ZnNiZrO4 (zinc nickel zirconium oxide) (space group Imma) by ML-r2SCAN+U and HSE06 → low-frequency dielectric constant 17.5
TeF4 (tellurium tetrafluoride) (space group P2_12_12_1) by ML-r2SCAN and r2SCAN+rVV10 → low-frequency dielectric constant 9.8
Sn3Sb4O12 (space group I-43d) by ML-r²SCAN → low-frequency dielectric constant 12.4
MnFeSc2O6 (space group R3m) by ML-r2SCAN+U → low-frequency dielectric constant 20.3
Ho3AgSnSe7 (space group P63) by ML-r²SCAN → low-frequency dielectric constant 17.3
Al3TlBi2S8 (aluminum thallium bismuth sulfide) (space group I-42d) by ML-PBEsol → low-frequency dielectric constant 28.8
Ca2BiS2I3Cl14 (space group P-1) by ML-r2SCAN+rVV10 and HSE06 → low-frequency dielectric constant 7.5
Sr2Mg30MnNi2O36 (space group Pmmm) by ML-r2SCAN+U, with HSE06's ε∞ → low-frequency dielectric constant 11.9